# Neural-network predictions for possibly hypothetical materials

Calculations on Y12Si5Te28 in P3, no. 143 with ML-HSE06 hybrid DFT yield a predicted band gap of 1.22 eV. With ML-RPBE, we obtain for the (311) Y2Sc4Ti3Si6 surface in P4/mbm, no. 127 a ΔE_N (RPBE) of -2.71 eV.